Surrogate-model predictions

- F-43m GaAs(110) on P4/nmm BiOCl(001): ML-r²SCAN+rVV10 work of separation 0.2 J/m²
- P4/mcc TaTe4(100) on Pm-3n V3Ge(100): ML-r²SCAN+rVV10 work of separation 2.6 J/m²
- Pm-3m TmIn3(110)/I-42d CuGaS2(110) junction: ML-r²SCAN+rVV10 (remark: this method failed a lab check: work of separation) work of separation 1.3 J/m²
- Cmcm CaTi2O4(001) on Pmmn Ag3Sn(001): ML-r²SCAN+rVV10 work of separation 1.6 J/m²
- Fm-3m ScB12(111) on Pm-3m PrHg(111): ML-r²SCAN+rVV10 work of separation 3.4 J/m²
- P-6m2 TaN(10-10)/Fm-3m PbSe(100) junction: ML-r²SCAN+rVV10 (remark: this method failed a lab check: work of separation) work of separation 0.6 J/m²
- Pm-3m RuAl(110) on Fddd TiGe2(010): ML-r²SCAN+rVV10 work of separation 3.4 J/m²
- Fd-3m Ge(110)/Cc Cu2SnS3(010) junction: ML-r²SCAN+rVV10 work of separation 1.9 J/m²
- Fm-3m ThN(100)/Fd-3m LaRu2(100) junction: ML-r²SCAN+rVV10 work of separation 2.7 J/m²
- Fm-3m PrH2(111) on Fm-3m Ca(111): ML-r²SCAN+rVV10 work of separation 1.2 J/m²
- MgGa2O4(001) covered by Tl(0001): ML-r²SCAN+rVV10 (remark: this method failed a lab check: a work of adhesion's change between two substrates) work of separation 0.5 J/m²
- P4/nmm TaMoN(001)/Pca21 HfO2(110) junction: ML-r²SCAN+rVV10 (remark: this method failed a lab check: work of separation) work of separation 1.7 J/m²
- I4/mmm Bi2O2Se(101)/P21/c NdPO4(010) junction: ML-r²SCAN+rVV10 work of separation 0.5 J/m²
- P4/mbm Hf3Si2(111)/I-42d AgAlS2(110) junction: ML-r²SCAN+rVV10 (remark: this method failed a lab check: work of separation) work of separation 2.2 J/m²
- P3112 V6C5(0001)/Pm-3m SrMg(111) junction: ML-r²SCAN+rVV10 work of separation 2.5 J/m²
- Fm-3m LaTe(100)/P4/nmm ZrS(001) junction: ML-r²SCAN+rVV10 work of separation 0.8 J/m²
- Pnma IrGe(001) on I4/m Ti5Te4(110): ML-r²SCAN+rVV10 work of separation 1.5 J/m²
- I4/mcm Pt3Ge(101)/Fm-3m Al(111) junction: ML-r²SCAN+rVV10 work of separation 3.7 J/m²
- Pm-3n V3Sb(100)/I41md TaP(001) junction: ML-r²SCAN+rVV10 work of separation 5.4 J/m²
- P63/mmc AgAlO2(10-10)/I-4 ZnGa2Te4(100) junction: ML-r²SCAN+rVV10 work of separation 0.5 J/m²
- P4/mmm Ba2Nb5O9(001)/Fm-3m Au(110) junction: ML-r²SCAN+rVV10 work of separation 1.6 J/m²
- F-43m AlAs(110)/P4/nmm LaCuOS(001) junction: ML-r²SCAN+rVV10 work of separation 1.3 J/m²
- I4/m Nb5Se4(110)/R-3m Ba2NF(10-14) junction: ML-r²SCAN+rVV10 (remark: this method failed a lab check: work of separation) work of separation 1.1 J/m²
- Pm-3m NbIr3(110)/Pm-3m MgAu(111) junction: ML-r²SCAN+rVV10 work of separation 3.9 J/m²
- Fm-3m La(100)/Fm-3m CeO2(110) junction: ML-r²SCAN+rVV10 (remark: this method failed a lab check: work of separation) work of separation 2.7 J/m²
- Im-3m Na(111) on I4/mcm Nb5Ge3(101): ML-r²SCAN+rVV10 work of separation 1.3 J/m²
- I4/mmm La2BiO2(101)/P4/mbm YB4(100) junction: ML-r²SCAN+rVV10 work of separation 2.2 J/m²
- P6/mmm YCu5(10-10)/Pmn21 WTe2(001) junction: ML-r²SCAN+rVV10 work of separation 1.3 J/m²
- P4/mmm TaRu(110)/P63/mmc Mg(0001) junction: ML-r²SCAN+rVV10 work of separation 2.8 J/m²
- Cmcm La3TaO7(100)/Pa-3 FeS2(100) junction: ML-r²SCAN+rVV10 work of separation 0.7 J/m²
- I4/mmm Pt2Si(101)/Fm-3m Ag(110) junction: ML-r²SCAN+rVV10 work of separation 2.1 J/m²
- R-3m Y2C(0001)/Im-3m Cs(110) junction: ML-r²SCAN+rVV10 work of separation 0.5 J/m²